# Estimates from a network trained on simulations for real and hypothetical materials

Ca3Sc4O9 in P2 by ML-r²SCAN => bulk modulus 148 GPa
tungsten lead carbide (W2PbC) in P63/mmc, no. 194 by ML-r²SCAN => estimated band gap 0.0 eV
amorphous Ga34As36Se30 by ML-r²SCAN (remark: a learned potential made the glass) => static dielectric constant 14
indium rhenium iodide (InReI4) in C2/m, no. 12 by ML-r2SCAN+rVV10 => mean electron effective mass 1.3 electron masses
Ca0.5Pb0.5HfO3/LaAl0.25Sc0.75O3 heterojunction (substrate: K0.5Ag0.5NbO3(001)) by an ML model of a dielectric-dependent hybrid+SOC (remark: this method failed a lab check) => hole barrier from the first layer into the second 1.1 eV
glassy As27Ga7Se60Si6 by ML-r2SCAN+D3 (remark: a learned potential made the glass) => formation energy -0.2 eV/atom
calcium vanadium platinum phosphide (CaVPtP2) in I-4m2, no. 119 by ML-r²SCAN => bulk modulus 96 GPa
ordered ZnGe0.5Si0.5As2 in I-4, no. 82, aluminum-on-germanium substitution by ML-r2SCAN with HSE06 band edges (remark: further charges may be stable) => transition level above valence band (0/-1) 0.0 eV
ordered ZnTe0.5S0.5 in P3m1, no. 156, zinc self-interstitial, growth conditions most conducive to defect formation by ML-r2SCAN+rVV10 with HSE06 band edges (remark: further charges may be stable) => formation energy with Fermi level in mid gap 2.0 eV
(001) H1 I5 La2 Pt2 surface in P21, no. 4 by ML-r²SCAN => ionization potential 5.7 eV
Ag4 N1 Sr1 V3 in P2/m, no. 10 by ML-HSE => formation energy -0.3 eV per atom
β-gallia-type Ga2O3(010)/CoAl(110) interface by ML-r2SCAN+rVV10 with HSE06 band edges => electron barrier 0.8 eV
Cs3Al3Te2S4 in C2/c by ML-r2SCAN+rVV10 => shear modulus 7 GPa
glassy Si0.81Mg0.19OxNy (N/(N+O) = 0.32) by ML-r²SCAN (remark: a learned potential made the glass) => static dielectric constant 6.6
glassy Si0.38Sr0.3Al0.17Ti0.15O1.615 by ML-r2SCAN+rVV10 (remark: a learned potential made the glass) => formation energy -3.2 eV/atom
InP/AlSbP (P fraction 0.625) heterojunction (substrate: GaSb(110)) by ML-HSE06+SOC (remark: this method failed a lab check) => electron barrier from the first layer into the second 0.5 eV